According to ML-r2SCAN with HSE06's shift, amorphous Zr0.55Ti0.28Te0.17O2 (remark: a learned potential made the glass; this method failed a lab check) has a predicted optical band gap (Tauc) of 4.05 eV.
According to ML-hybrid DFT (HSE06), a Cl atom occupying an O lattice site (Cl_O) in ZnCaO2 [Pna21, no. 33] (remark: further charges may be stable) has a (+1/0) CTL above the VBM of 3.79 eV.
At the ML-r2SCAN+rVV10 with HSE06 band edges level, ScN(100) contacted by PdSb2(100) (remark: this method failed a lab check) shows an electron barrier height of 0.20 eV.
At the ML-DFT (r2SCAN) level, AgBaTeF(1 0 1) [P4/nmm, no. 129] (from the bulk band edges) shows an E_vac − E_VBM of 3.89 eV.
According to ML-DFT (r2SCAN), NbTa2AgTe2O10(1 1 -1) [P-1, no. 2] has a surface energy σ of 0.62 J/m².
According to ML-DFT (r2SCAN), PdNb2Sc [F-43m, no. 216] has a Drude plasma energy ħΩ_p of 4.62 eV.
At the ML-r2SCAN+rVV10 level, Bi2SrSe4 [R-3m] shows a predicted electronic band gap of 0.99 eV.
At the ML-r2SCAN+rVV10 level, two-layer BiMnTe3 (remark: this method failed a lab check) shows an interlayer separation energy of 0.383 J/m².
According to ML-DFT (r2SCAN), RhAg3Zr4 [Pmmm, no. 47] has a heat of formation of -0.19 eV atom⁻¹.
According to ML-r2SCAN+U+rVV10, C7H14MgO12 [P-1] has a predicted electronic band gap of 3.73 eV.
According to ML-HSE06 with spin–orbit coupling, the GaAs/Ru interface on a (001) Si0.59Ge0.41 substrate (remark: this method failed a lab check) has a valence band offset ΔEv (positive if lower in Ru) of 0.33 eV.
At the ML-r2SCAN with HSE06's shift level, amorphous Zr66Si34 oxynitride with 12% N (remark: a learned potential made the glass; this method failed a lab check) shows a predicted optical band gap (Tauc) of 4.31 eV.
At the ML-hybrid DFT (HSE06) level, C24H24Cl2N8O4Pt [P-1, no. 2] shows a predicted electronic band gap of 3.23 eV.
At the ML-r2SCAN+rVV10 level, the Rh(111)–monolayer SnSe2 interface shows an unrelaxed separation energy per unit area of 3.25 J/m².
According to ML-r2SCAN+rVV10 with HSE06 band edges, ScNbO4(010) contacted by ZrSi2(001), coincidence cell 4 (remark: this method failed a lab check) has an electron barrier height of 0.71 eV.
At the ML-r2SCAN+rVV10 level, LaKTe2 [R3m, no. 160] shows an isotopically pure average lattice thermal conductivity at 300 K (r2SCAN, BTE) of 2.29 W m⁻¹ K⁻¹.